# Properties predicted by machine learning for real and hypothetical materials (not first-principles results)

cesium bromate in R3m by ML-r2SCAN+U and HSE06 -> static permittivity 5.5
bilayer Zr5Ti2Se4 by ML-r2SCAN+rVV10 (remark: this method failed a lab check) -> work of separation 0.46 J/m²
Hg dissolved in Mo at 550 K by ML-r2SCAN meta-GGA -> free energy of segregation to grain boundaries -1.3 eV
Y$_4$CaIn$_5$ in P4/mmm by ML-r2SCAN meta-GGA -> plasma frequency 3.6 eV